Machine-learning estimates, not calculations

With surrogate HSE06, we obtain for a Be_i interstitial beside Cu at a Zr site in monoclinic ZrO2 a binding energy (positive if they attract) (Fermi level at mid-gap) of 2.2 eV.
With ML-predicted HSE06, we obtain for a H_i interstitial beside an extra, interstitial F atom in beta-Ga2O3 (C2/m) (remark: shallow levels aren't counted) a ε(+1/0) − E_V of 0.7 eV.
Calculations on the W_Ge-N_i complex in quartz-type GeO2 with ML-estimated HSE06 (remark: shallow levels aren't counted) yield a thermodynamic +1/0 level above the valence band of 3.39 eV.
With ML-predicted HSE06, we obtain for Ag on Si's site next to interstitial C in diamond cubic Si (Fd-3m) (remark: shallow levels aren't counted) a -1/-2 charge-state transition energy above the VBM of 1.14 eV.
With ML-estimated r2SCAN, we obtain for Bi substituting Si and migrating via a Si vacancy carrying total charge +2 in SiC (F-43m) (3C) a hopping barrier for long-range diffusion of 6.6 eV.
Calculations on a nearest-neighbor pair of substitutional Nb on the W sublattice and Be in place of one W atom in tungstenite (WS2) (P63/mmc) with ML-predicted HSE06 yield a binding energy of the complex formed via Be_W(0) + Nb_W(-1) → Be_W–Nb_W(-1) of 0.25 eV.
Calculations on the 1NN complex of Zn at a site normally held by Al with the P_Al substitutional defect in wurtzite AlN (P63mc) with estimated HSE06 (remark: shallow levels aren't counted) yield a transition level above valence band (-1/-3) of 5.41 eV.
With surrogate HSE06, we obtain for S_int(-2) in MgO (Fm-3m) (rock-salt) a hopping barrier for long-range diffusion of 1.86 eV.
Calculations on interstitial C diffusion in Si2N2O (Cmc21) (orthorhombic, charge 0) with surrogate r2SCAN yield a long-range migration barrier of 2 eV.
With ML-HSE06, we obtain for Te on N's site next to a vacancy of Si in β-Si3N4 a binding energy for all-neutral constituents of 9.72 eV.
With ML-predicted HSE06, we obtain for Bi interstitial in the +3 charge state in TiO2 (anatase) a migration barrier of 1.43 eV.
With ML-predicted HSE06, we obtain for Mg on C's site next to interstitial Fe in diamond (C) (remark: shallow levels aren't counted) a thermodynamic +2/+1 level above the valence band of 0.57 eV.
Calculations on Cr at an interstitial site and one Y atom in place of a host Hf atom side by side in monoclinic HfO2 with ML-predicted HSE06 (remark: shallow levels aren't counted) yield a thermodynamic charge transition level (+1/0) from the valence band of 3.04 eV.
With ML-HSE06, we obtain for phosphorus on the aluminum site beside nitrogen replacing an oxygen atom in θ-Al2O3 a binding energy (positive if they attract) (N_O(-1) + P_Al(0) → N_O–P_Al(-1)) of 0.78 eV.
Calculations on the Si interstitial in the -2 charge state in ZnTe (zinc-blende) with estimated r2SCAN yield a migration barrier of 0.74 eV.
Calculations on a complex of a Sn_Ca substitution and Ti in place of one Ca atom in fluorite CaF2 with ML-HSE06 yield a binding energy of the 0 complex of 0.58 eV.
Calculations on a nearest-neighbor pair of a F atom at an interstitial site and a Ti_Ga substitution in wurtzite GaN (P63mc) with ML-estimated HSE06 yield an association energy for Ti_Ga(+1) + F_i(+1) → Ti_Ga–F_i(+2) of -0.01 eV.
Calculations on vanadium at an interstitial site complexed with a germanium substitutional on zinc in wurtzite OZn (P63mc) with surrogate DFT-HSE06 (remark: shallow levels aren't counted) yield a transition level above valence band (+1/0) of 2.44 eV.
Calculations on a sodium interstitial beside chlorine on the nitrogen site in bulk hexagonal BN with ML-predicted HSE06 yield an energy gain upon Cl_N(+2) + Na_i(+1) → Cl_N–Na_i(+3) of -1.71 eV.
Calculations on nitrogen at a phosphorus site next to rhenium at a gallium site in cubic GaP with surrogate HSE06 yield a binding energy (positive if they attract) (N_P(0) + Re_Ga(+2) → N_P–Re_Ga(+2)) of 0.01 eV.
With surrogate HSE06, we obtain for the Na_i defect immediately neighbouring an interstitial H atom in cubic GaAs a pair binding energy for a Fermi level at the valence band's top of -0.22 eV.
Calculations on a complex of one Fe atom in an interstitial position and a single In vacancy at nearest-neighbour separation in CuAu-I ordered InGaAs2 (an ordered alloy) with ML-HSE06 (remark: shallow levels aren't counted) yield a E(0/-1) − E_VBM of 0.12 eV.
With ML-estimated r2SCAN, we obtain for vacancy-assisted Hf on Sc sites (with V_Sc) in charge state -2 in Sc2O3 (Ia-3) (bixbyite) a long-range migration barrier of 3.29 eV.
With estimated HSE06, we obtain for the Be_In-H_i complex in bixbyite In2O3 (remark: shallow levels aren't counted) a ε(+1/0) referenced to the valence band edge of 0.69 eV.